Rough figures, taken from calculations and perturbed at random.

The approximate r²SCAN functional places the site energy w.r.t. the main interface site (substituting for Ge, 1st Si0.5Ge0.5 atomic layer) for S_Ge or S_Si at the Si0.5Ge0.5/Ge(001) heterointerface (1.55×10¹⁴ cm⁻²) (remark: the alloy is an ordered stand-in) at about 0.0 eV.
Evaluating the valence band discontinuity ΔE_v (positive if higher in MgAl2Se4) for R-3m MgAl2Se4(0001) on Pmc21 AlInN2(110) [wurtzite (10-10)] with approximate r²SCAN+rVV10 with HSE06 band edges gives about 0.05 eV.
The work of separation for the orthorhombic SrBi2Ta2O9(100)/defect chalcopyrite ZnAl2Se4(100) interface, according to approximate r²SCAN+rVV10, is about 1.07 J m-2.
Approximate HSE | migration of the Mg_Zn–V_Zn pair in ZnSe (charge state -2) | energy at the top of the highest solute-atom jump | 0.6 eV
In this work, the E_b (energy released on pairing) for neutral pair from neutral constituents for the Si-Mg pair (Si_As–Mg_Ga) in GaAs at the approximate HSE level is 0.16 eV.
We report the approximate PBE0 E_b (energy released on pairing) for Ti_Hf¹⁻ + V_Hf⁴⁻ → (Ti_Hf–V_Hf)⁵⁻ for the vacancy-Ti pair (V_Hf–Ti_Hf) in zircon-type HfSiO4 (remark: Ti_Hf–v_Hf(-5) may not be converged; v_Hf(-4) may not be converged) as about -1.53 eV.
With approximate r²SCAN, the interfacial segregation energy relative to bulk Al0.5Ga0.5As for Be incorporated on Al or Ga sites at the Al0.5Ga0.5As/GaAs(001) heterojunction interface (0.78×10¹⁴ cm⁻²) is -0.18 eV.
Evaluating the migration energy barrier E_m parallel to the (0 0 1) plane for La hopping between interstitial positions in WS2 (P63/mmc, No. 194, bulk 2H, charge state +3) (remark: r2SCAN's barrier changed by -0.44 eV from the smaller supercell to the larger, so it may not be converged in the cell's size) with approximate r²SCAN gives about 1.96 eV.
As for the Nb-Cl pair (Nb_W–Cl_S) in 2H-WS2 (P63/mmc, No. 194), the E_b (energy released on pairing) for neutral pair from neutral constituents with approximate HSE comes out at 1.23 eV.
For a system consisting of the tetragonal ScVO4(101)/tetragonal AlInAs2(112) [zincblende (110)] heterointerface, the approximate r²SCAN+rVV10 with HSE06 band edges valence band discontinuity ΔE_v (positive if higher in ScVO4) is -4.01 eV.
